ML estimates for known or invented materials (not first-principles results)

When Gd$_3$Pd$_4$Zn$_4$ (Immm, no. 71) is calculated with ML-DFT-r2SCAN, the volume is 19.1 Å^3/atom.